Learned estimates of DFT results for real and hypothetical materials:

[ML-r²SCAN+rVV10] L12 CuAu₃(100) on cubic LaRh₂(100): shortest nearest-neighbor distance across the interface = 2.62 Å
[ML-r²SCAN+rVV10] MAX-phase V₂GaC(0001) on MAX-phase Zr₂InN(0001): shortest nearest-neighbor distance across the interface = 2.70 Å